Q: What does ML-r2SCAN give for an orthorhombic Cs4SnBi2(111) slab (Pbca)?
A: The ionization potential (IP) is 1.92 eV.